Rough figures, taken from calculations and perturbed at random

## rutile SnO2, zinc-hydrogen pair (Zn_Sn–H_i)
approximate HSE06 results
binding energy (positive if they attract) (Fermi level at mid-gap): 0.99 eV

## wurtzite GaN (P63mc), Ca on Ga's site next to Sn on Ga's site
approximate HSE06 results
binding energy (positive if they attract) (Ca_Ga(-1) + Sn_Ga(+1) → Ca_Ga–Sn_Ga(0)): 0.4 eV

## diamond (C), beryllium-beryllium pair (BeC–BeC)
approximate HSE06 results
binding energy (positive if they attract) (Be_C(-1) + Be_C(0) → Be_C–Be_C(-1)): 2.93 eV

## anatase TiO2 (I41/amd), Al on Ti's site next to Y on Ti's site
approximate HSE06 results
binding energy (positive if they attract) (between neutral defects): 0.63 eV